## La3Co2ScO9 (space group P-3m1, No. 164)
ML-r2SCAN+U results
modulus of elasticity in shear: 114 GPa

## Sb(0001) contact to ML HfS2
ML-r2SCAN+rVV10 with HSE06 band edges results
remark: this method failed a lab check
electron Schottky barrier: 0.24 eV

## Mg3FeO4 (space group C2/m, No. 12), neutral oxygen vacancy (V_O), O-rich chemical potentials
ML-r2SCAN+U results
E_f: 6.41 eV

## junction between MgSe and CdS0.5Se0.4375Te0.0625, (001) orientation, at the in-plane lattice constant of GaAs
ML-HSE06+SOC results
remark: this method failed a lab check
CBO (CdS0.5Se0.4375Te0.0625 relative to MgSe): -1.21 eV